Estimates for ideal, clean interfaces

* I4/mcm W5Si3(110) on P-3m1 SnSe2(0001): ML-predicted r2SCAN+rVV10 (remark: this method failed a lab check: work of separation) work of separation W_sep 2.87 J/m^2
* triiron aluminide (100) grown on dihafnium silicide (211): ML-predicted r2SCAN+rVV10 work of separation W_sep 3.85 J/m^2
* LiGa (110) grown on cobalt(II) oxide (100): ML-predicted r2SCAN+rVV10 (remark: this method failed a lab check: work of separation) work of separation W_sep 0.92 J/m^2
* P6222 NbGe2(10-10) on Pm-3m FeNi3(100): ML-predicted r2SCAN+rVV10 work of separation W_sep 3.91 J/m^2
* Fm-3m TiN(100) on Cmme Pb2OClF(111): ML-predicted r2SCAN+rVV10 (remark: this method failed a lab check: work of separation) work of separation W_sep 0.88 J/m^2
* tantalum digermanide (0001) grown on barium triselenide (100): ML-predicted r2SCAN+rVV10 (remark: this method failed a lab check: work of separation) work of separation W_sep 1.66 J/m^2
* C2/m As2Te3(201) on R-3m SrCN2(01-12): ML-predicted r2SCAN+rVV10 work of separation W_sep 0.25 J/m^2
* LiPd (0001) grown on TmIn₃ (110): ML-predicted r2SCAN+rVV10 work of separation W_sep 2.53 J/m^2
* yttrium monosilicide (001) grown on iron platinum (001): ML-predicted r2SCAN+rVV10 work of separation W_sep 3.52 J/m^2
* tungsten carbide (101̄0) grown on cobalt(II) fluoride (110): ML-predicted r2SCAN+rVV10 (remark: this method failed a lab check: work of separation) work of separation W_sep 0.88 J/m^2
* copper (001)/rutile-type zinc fluoride (110) interface: ML-predicted r2SCAN+rVV10 (remark: this method failed a lab check: a work of adhesion's change between two substrates) work of separation W_sep 0.74 J/m^2
* tantalum nitride (101̄0) [P6̄2m] grown on V₂GaC (0001): ML-predicted r2SCAN+rVV10 work of separation W_sep 5.94 J/m^2
* Pb(001) on MoSi-ended Mo3Si(001) (A15 structure): ML-predicted r2SCAN+rVV10 (remark: this method has passed no lab check, and failed one on pairs that react) work of separation W_sep 1.74 J/m^2
* iron (110)/fluorite-type calcium fluoride (110) interface: ML-predicted r2SCAN+rVV10 (remark: this method failed a lab check: a work of adhesion's change between two substrates) work of separation W_sep 0.58 J/m^2
* copper (110) grown on barium hexafluoronickelate(IV) (101̄0): ML-predicted r2SCAN+rVV10 (remark: this method failed a lab check: work of separation) work of separation W_sep 1.4 J/m^2
* titanium (0001)/rock salt-type zirconium nitride (001) interface: ML-predicted r2SCAN+rVV10 (remark: this method has passed no lab check, and failed one on pairs that react) work of separation W_sep 3.43 J/m^2
* YPt₃ (100) grown on tin (110): ML-predicted r2SCAN+rVV10 work of separation W_sep 3.44 J/m^2
* zirconium monosilicide (111) grown on zirconium disilicide (010): ML-predicted r2SCAN+rVV10 work of separation W_sep 3 J/m^2
* Pm-3m LaZn(100) on P4/mmm SrNb4O6(001): ML-predicted r2SCAN+rVV10 work of separation W_sep 2.3 J/m^2
* ruthenium aluminide (110)/alumina (011̄2) (corundum type) interface: ML-predicted r2SCAN+rVV10 (remark: this method failed a lab check: a work of adhesion's change between two substrates) work of separation W_sep 1.5 J/m^2
* hafnium nitride (100) grown on zirconium dihydride (101): ML-predicted r2SCAN+rVV10 work of separation W_sep 1.67 J/m^2
* Im-3m K(110) on P21/c Bi2O3(10-1): ML-predicted r2SCAN+rVV10 (remark: this method failed a lab check: work of separation) work of separation W_sep 0.86 J/m^2
* P-6m2 NbN(10-10) on Fd-3m ZnCr2O4(100): ML-predicted r2SCAN+rVV10 (remark: this method failed a lab check: work of separation) work of separation W_sep 1.82 J/m^2
* gallium(II) sulfide (0001) grown on CaZn₂As₂ (0001): ML-predicted r2SCAN+rVV10 work of separation W_sep 0.29 J/m^2
* sodium (110)/silicon carbide (110) (zinc blende type) interface: ML-predicted r2SCAN+rVV10 (remark: this method failed its lab check) work of separation W_sep 1.17 J/m^2
* SrNbO₃ (010) grown on copper gallium diselenide (110): ML-predicted r2SCAN+rVV10 (remark: this method failed a lab check: work of separation) work of separation W_sep 1.19 J/m^2
* technetium (0001) grown on tetragonal molybdenum dioxide (101): ML-predicted r2SCAN+rVV10 work of separation W_sep 3.11 J/m^2
* SrNbO₃ (010) grown on scandium trialuminide (100): ML-predicted r2SCAN+rVV10 work of separation W_sep 2.43 J/m^2
* holmium monotelluride (100) grown on Ti₃AlC (111): ML-predicted r2SCAN+rVV10 work of separation W_sep 1.99 J/m^2
* tungsten disilicide (001) grown on platinum(II) sulfide (110): ML-predicted r2SCAN+rVV10 (remark: this method failed a lab check: work of separation) work of separation W_sep 2.88 J/m^2
* P6/mmm CoSn(20-21) on I-42d ZnCN2(110): ML-predicted r2SCAN+rVV10 (remark: this method failed a lab check: work of separation) work of separation W_sep 0.81 J/m^2
* osmium monosilicide (100) grown on silica (001) [I4̄2d]: ML-predicted r2SCAN+rVV10 work of separation W_sep 2.56 J/m^2